Surrogate-model predictions

Crystal  Space group  System  Method  Remark  Result
diamond cubic Si  Fd-3m  Al on Si's site next to Ga on Si's site  ML-HSE06  shallow levels aren't counted  transition level above valence band (-1/-2) 0.85 eV
monoclinic zirconium dioxide  P2_1/c  vacant O site adjacent to O-site P  ML-predicted HSE06  -  binding energy (positive if they attract) (Fermi level at mid-gap) 1.46 eV
ceria (CeO2)  Fm-3m  Hf on Ce's site next to Sc on Ce's site  ML-estimated HSE06  shallow levels aren't counted  transition level above valence band (0/-1) 0.93 eV
c-boron arsenide  -  B-site Mg adjacent to B-site La  ML-estimated HSE06  -  binding energy (positive if they attract) (La_B(0) + Mg_B(-1) + h⁺ → La_B–Mg_B(0)) 0.34 eV
HfO2  Pca21  Mn on Hf's site next to interstitial Cr  ML-estimated HSE06  shallow levels aren't counted  transition level above valence band (+6/+5) 0.02 eV
sinoite (disilicon dinitride oxide)  -  Mn interstitial adjacent to O-site Cl  estimated HSE06  -  binding energy (positive if they attract) (Cl_O(-1) + Mn_i(0) → Cl_O–Mn_i(-1)) 0.47 eV
β-Ga2O3  C2/m  Be on Ga's site next to Br on O's site  ML-predicted HSE06  -  binding energy (positive if they attract) (Be_Ga(+1) + Br_O(+1) → Be_Ga–Br_O(+2)) 0.77 eV
4H-silicon carbide  -  diffusion of C-site As via C vacancies, q=0  ML-HSE06  -  migration barrier 4.31 eV
wurtzite zinc oxide  -  Cr interstitial adjacent to O-site F  surrogate HSE06  -  binding energy (positive if they attract) (F_O(+1) + Cr_i(+2) → F_O–Cr_i(+3)) -1.08 eV
rhombohedral LAO  R-3c  vacant La site adjacent to La-site Ga  surrogate HSE06  -  binding energy (positive if they attract) (Ga_La(0) + v_La(-3) → Ga_La–v_La(-3)) 0.34 eV
alpha-quartz germania  P3_121  vacant Ge site adjacent to Ge-site In  ML-predicted HSE06  shallow levels aren't counted  transition level above valence band (+1/0) 1.19 eV
carbon  Fd-3m  Mn interstitial adjacent to a Sn substitutional  estimated HSE06  -  binding energy (positive if they attract) (Sn_C(0) + Mn_i(+2) → Sn_C–Mn_i(+2)) 0.63 eV
fluorite-type calcium fluoride  -  diffusion of F-site S via F vacancies, q=0  ML-predicted r2SCAN  -  migration barrier 1.52 eV
zinc-blende ZnSe  -  diffusion of Zn-site Zr via Zn vacancies, q=-2  surrogate r2SCAN  -  migration barrier 1.65 eV
zinc-blende ZnS  -  La interstitial migration, q=+3  ML-estimated r2SCAN  -  migration barrier 1.29 eV
IGZO  P2/m  vacant Zn site adjacent to In-site Y, an ordered alloy  surrogate HSE06  -  binding energy (positive if they attract) (Y_In(0) + v_Zn(+1) → Y_In–v_Zn(+1)) -0.02 eV
ZnTe  F-43m  Mo migration by the interstitial mechanism, zinc-blende, charge +1  estimated r2SCAN  -  migration barrier 0.6 eV
bixbyite In2O3  Ia-3  Mg on In's site next to interstitial O  ML-HSE06  shallow levels aren't counted  transition level above valence band (+2/+1) 0.23 eV
bromellite (beryllium oxide)  -  Cr interstitial adjacent to O-site C  estimated HSE06  -  binding energy (positive if they attract) (between neutral defects) 5.98 eV
wurtzite gallium nitride  P6_3mc  Ga-site Zr adjacent to Ga-site Ta  estimated HSE06  -  binding energy (positive if they attract) (Ta_Ga(+2) + Zr_Ga(+1) → Ta_Ga–Zr_Ga(+3)) -0.78 eV
boron nitride  F-43m  C interstitial adjacent to B-site Sc  ML-estimated HSE06  -  binding energy (positive if they attract) (Sc_B(0) + C_i(-1) → Sc_B–C_i(-1)) 1.29 eV
rutile TiO2  P42/mnm  Ba on Ti's site next to F on O's site  ML-estimated HSE06  -  binding energy (positive if they attract) (Ba_Ti(+1) + F_O(+1) → Ba_Ti–F_O(+2)) 0.42 eV
zinc-blende gallium phosphide  -  Ga-site Si adjacent to Ga-site In  ML-estimated HSE06  -  binding energy (positive if they attract) (In_Ga(0) + Si_Ga(+1) → In_Ga–Si_Ga(+1)) 0.05 eV
ZB gallium arsenide  -  Ni interstitial adjacent to antisite As on the Ga sublattice  ML-predicted HSE06  -  binding energy (positive if they attract) (As_Ga(+1) + Ni_i(0) → As_Ga–Ni_i(+1)) 0.26 eV